Compound & Theory & Remark & Result \\
\hline
amorphous silicon aluminum yttrium oxynitride (Si$_{0.44}$Al$_{0.32}$Y$_{0.24}$O$_{0.688}$N$_{0.688}$) & ML-r²SCAN with HSE06's shift & a learned potential made the glass; this method failed a lab check & predicted Tauc-plot optical bandgap 4.52 eV \\
Ca$_{2}$N/SiGe(001) interface & ML-DFT (r2SCAN) & - & interfacial energy -0.11 J m⁻² \\